Approximate values from a learned model for known or invented materials (not calculations)

1. Ag1 Cs1 S1 [Pnma, no. 62], (201) slab, from the bulk band edges: ML-r2SCAN ionization energy 4.05 eV
2. Ba1 Si1 Sr1 [Pnma, no. 62], (001) slab, from the bulk band edges: ML-HSE06 ionization energy 2.17 eV